None of the values below was calculated or measured; each is a machine-learned estimate of what the named method would yield. Some random noise has been added.

Note on the (Se_As + W_i) complex in CuAu-I ordered In0.5Ga0.5As (P-4m2, ordered mixed crystal): binding energy (positive if they attract) (between neutral defects) with estimated HSE06 is about 0.0 eV.
The estimated HSE06 data give the sequential binding energy (energy with which the preformed neutral cluster holds one further neutral interstitial) for one F atom in an interstitial position held at a dopant-vacancy complex of composition Al2V in silicon-I as 3.0 eV.
The estimated HSE06 prediction for the association energy for neutral pair from neutral constituents (positive = bound) of Cd on Zr's site next to Si on O's site in monoclinic ZrO2 (P21/c) is 3.9 eV.
Going by estimated r2SCAN, the interfacial segregation energy for N at an interstitial site at an interface site in the a-HfO₂/Ge (001) stack (remark: an idealized interface; a learned potential made the glass) should be -0.6 eV.
For Ru at an interstitial site placed at the a-SiO₂-on-Ge (001) interface (remark: an idealized interface; a learned potential made the glass), the segregation energy (dopant energy at the best interface site minus that inside the semiconductor) expected from estimated r2SCAN is -1.1 eV.
